Rough figures, taken from calculations and perturbed at random

HfZrO4 (Pc), Ga on Hf's site next to La on Hf's site, an ordered alloy by approximate HSE (remark: the host may rearrange around Ga_Hf–La_Hf(0)) => binding energy (positive if they attract) (Ga_Hf(0) + La_Hf(0) → Ga_Hf–La_Hf(0)) 1.31 eV
α-CaF₂, vacant calcium site paired with a vacant fluorine site by approximate HSE (remark: the host may rearrange around v_Ca–v_F(+1); the host may rearrange around v_Ca(0)) => binding energy (positive if they attract) (v_Ca(0) + v_F(+1) → v_Ca–v_F(+1)) 0.75 eV